Estimated by a model fitted to DFT

monoclinic Sr2Ru3O10(10-1) covered by cubic HfIr3(110) | ML-predicted r2SCAN+rVV10 | work of separation: 4.29 J/m²
P6/mmm YGa2(0001) on P-62m Pd2Si(0001) | ML-predicted r2SCAN+rVV10 | work of separation: 2.87 J/m²
tetragonal hafnium oxide (100) covered by rhombohedral PtCoO2(01-12) | ML-predicted r2SCAN+rVV10 (remark: this method failed a lab check: work of separation) | work of separation: 1.48 J/m²
tetragonal CZTSe(100) covered by cubic Ti3AlC(100) | ML-predicted r2SCAN+rVV10 (remark: this method failed a lab check: work of separation) | work of separation: 2.58 J/m²
Pm-3n V3Sn(100) on I4/mcm Ta2Si(101) | ML-predicted r2SCAN+rVV10 | work of separation: 4.53 J/m²
tetragonal NbIr(100) covered by cubic VTc(110) | ML-predicted r2SCAN+rVV10 | work of separation: 5.21 J/m²
tetragonal CuMnAs(100) covered by tetragonal NbGa3(001) | ML-predicted r2SCAN+rVV10 | work of separation: 2.56 J/m²
cubic copper tantalum selenide (110) covered by tetragonal silver indium sulfide (110) | ML-predicted r2SCAN+rVV10 | work of separation: 0.72 J/m²
cubic beryllium telluride (100) covered by orthorhombic dinickel silicide (100) | ML-predicted r2SCAN+rVV10 (remark: this method failed a lab check: work of separation) | work of separation: 1.97 J/m²
cubic gold(100) covered by tetragonal CoGa3(001) | ML-predicted r2SCAN+rVV10 | work of separation: 2.57 J/m²
indium(101)/cobalt monosilicide (110) (FeSi structure) stack | ML-predicted r2SCAN+rVV10 (remark: this method has passed no lab check, and failed one on pairs that react) | work of separation: 1.6 J/m²
rhombohedral RbLuO2(10-14) covered by orthorhombic RbO(011) | ML-predicted r2SCAN+rVV10 | work of separation: 0.34 J/m²
Fm-3m Rh(111) on P-421m BaSe3(100) | ML-predicted r2SCAN+rVV10 (remark: this method failed a lab check: work of separation) | work of separation: 2.6 J/m²
cubic iridium(110) covered by cubic PrPt2(110) | ML-predicted r2SCAN+rVV10 | work of separation: 4.7 J/m²
cubic SrTl(100) covered by orthorhombic Ru5Si3(100) | ML-predicted r2SCAN+rVV10 | work of separation: 2.67 J/m²
orthorhombic copper selenophosphate (010) covered by orthorhombic molybdenum diphosphide (010) | ML-predicted r2SCAN+rVV10 (remark: this method failed a lab check: work of separation) | work of separation: 0.58 J/m²